Surrogate-model predictions for possibly hypothetical materials

Mn2CrSnS6 (R3) / ML-r²SCAN / V/N 18.9 Å^3/atom
CaCuVO4(OH) (Pnma) / ML-r²SCAN / V/N 11.2 Å^3/atom
F<sub>10</sub>K<sub>4</sub>Ni<sub>3</sub> (P6<sub>3</sub>/mmc, hexagonal) / ML-r²SCAN / hole effective mass along c 24.7 m₀
AlAs<sub>12</sub>InS<sub>11</sub> (Pnma, orthorhombic) / ML-r2SCAN+rVV10 / estimated slope of the minimum direct gap vs. ln(V/V<sub>0</sub>) 1.76 eV
Zn5Y4Sb (P3) / ML-r²SCAN / estimated band gap including spin-orbit coupling 0.00 eV
Co<sub>8</sub>IrPd<sub>3</sub>Ti<sub>12</sub> (Pmc2<sub>1</sub>, orthorhombic) / ML-r²SCAN / volumetric mass density 7.67 g/cm3
AlAu<sub>5</sub>Cu<sub>2</sub> (Pbam, orthorhombic) / ML-r²SCAN / L* value 84.1
CuLi<sub>2</sub>NdOSTe (Pmmn, orthorhombic) / ML-r2SCAN+rVV10 shifted to the HSE06 gap / ν<sub>d</sub> 10.2